# Estimates from a network trained on simulations for materials that may not exist

ML-r²SCAN run on TaPd6Ge in P4/mmm, #123 finished: bulk elastic modulus = 197 GPa
ML-r²SCAN run on In2CO5 in C2/c, #15 finished: bulk elastic modulus = 146 GPa
ML-r2SCAN+rVV10 run on Ca5TiN5 in C2/m, #12 finished: bulk elastic modulus = 83 GPa
ML-r²SCAN run on AlSnS3 in Pm, #6 finished: bulk elastic modulus = 27.3 GPa
ML-r²SCAN run on ThSi in Cmcm finished: bulk elastic modulus = 98 GPa
ML-r2SCAN+rVV10 run on ordered Mg0.5Cd0.5O in P-4m2, #115 finished: bulk elastic modulus = 118 GPa
ML-r²SCAN run on Pu5S6 in C2/m, #12 finished: bulk elastic modulus = 64 GPa
ML-r²SCAN run on Cu3UO6 in R-3, #148 finished: bulk elastic modulus = 115 GPa
ML-r2SCAN+rVV10 run on LaY2Bi2 in P4/mbm, #127 finished: bulk elastic modulus = 60 GPa
ML-r2SCAN+rVV10 run on TaO in I4_1md, #109 finished: bulk elastic modulus = 284 GPa
ML-r2SCAN+rVV10 run on Na2MgHfSe4 in P2/m, #10 finished: bulk elastic modulus = 47.7 GPa
ML-r²SCAN run on Sc10ZnIn2Ga2Cu in Imm2 finished: bulk elastic modulus = 73 GPa
ML-r²SCAN run on Ho3TiSn4 in P4/mmm, #123 finished: bulk elastic modulus = 74 GPa
ML-r²SCAN run on La2PuGeO6 in Fm-3m, #225 finished: bulk elastic modulus = 156 GPa
ML-r²SCAN run on Ta2VNi3B9 in Cmmm, #65 finished: bulk elastic modulus = 289 GPa
ML-r²SCAN run on Ti6Mn3AlBi3 in R3m, #160 finished: bulk elastic modulus = 85 GPa
ML-r²SCAN run on Ti3Cu2Ga4 in C2/m, #12 finished: bulk elastic modulus = 132 GPa
ML-r²SCAN run on Rb2Cu2HgGeTe9 in Imma, #74 finished: bulk elastic modulus = 22.0 GPa
ML-r²SCAN run on Hf4Ta2RhIr5Bi2Sb4 in P-4m2, #115 finished: bulk elastic modulus = 164 GPa
ML-r²SCAN run on Zr2Sc2Ga4SeN8 in I-4m2, #119 finished: bulk elastic modulus = 159 GPa
ML-r²SCAN run on BaScSb in I4/mmm, #139 finished: bulk elastic modulus = 38.0 GPa
ML-r2SCAN+U run on Mn3F8 in P-1, #2 finished: bulk elastic modulus = 30.7 GPa
ML-r2SCAN+U run on Lu2Ni2O7 in Fd-3m, #227 finished: bulk elastic modulus = 222 GPa
ML-r²SCAN run on Cs2PaTaO6 in P6_3/mmc, #194 finished: bulk elastic modulus = 109 GPa